Machine-learning estimates, not calculations

[estimated r2SCAN] ZnTe, O_Te + V_Te complex with charge +1, zinc-blende: migration barrier = 1.86 eV